Machine-learning estimates, not calculations

crystal, functional, remark, work per unit area to separate the interface into two free surfaces [J m-2]
cubic ScRh3(110)/tetragonal Cu2CdSnS4(001) interface, ML-estimated r²SCAN+rVV10, this method failed a lab check: work of separation, 2.22